# Estimates from a network trained on simulations for materials that may not exist

rhombohedral La4N3S [R-3m, rhombohedral], lanthanum–sulfur anti-site defect pair, charge: 0; ML-r²SCAN; E_f (close antisite pair) 7.36 eV
MgCd3S4 [P-43m]; ML-r²SCAN (remark: without LO-TO splitting); maximum zone-center phonon frequency (no LO-TO splitting) 332 cm^-1
orthorhombic Tl7Si2Ir7Se17 [Cmc21, orthorhombic]; ML-r²SCAN; ε_elec from r2SCAN 11.8
orthorhombic Rh5IrGa6 [Cmmm, orthorhombic]; ML-r²SCAN; bulk modulus K 218 GPa
monoclinic GeI2(001) slab [C2/m, monoclinic], from the bulk band edges; ML-HSE; ionization potential 5.85 eV
SrAg2GeSe4 [Pmn21]; ML-r²SCAN+rVV10; valence-band hole effective mass 0.65 m0
Ca2ScCu3O6 [P4/mmm]; ML-HSE06, on the structure from r²SCAN+U; clamped-ion dielectric permittivity ε(∞) 4.68
Ba2Sc7ZnCl7F20 [C2/c]; ML-r²SCAN; electron effective mass 13.1 m0
IrIn6 [P4/mmm]; ML-r²SCAN; formation energy from the elements -0.11 eV atom⁻¹
Sr12Mg2ZrP8Te4 [P2]; ML-HSEsol; estimated energy gap 1.88 eV
tetragonal Ti3Sn2O10 [P42/mnm, tetragonal]; ML-HSE; estimated energy gap 3.44 eV
amorphous As24Ge57Se19; ML-r²SCAN with HSE06's shift (remark: a learned potential made the glass; this method failed a lab check); estimated Tauc band gap 0.48 eV